Crystal; Space group; Functional; r.m.s. Fermi speed [×10⁵ m/s]
Ti4Zn3GaCo4Ir3Pt; I4/m; ML-DFT-r2SCAN; 3.53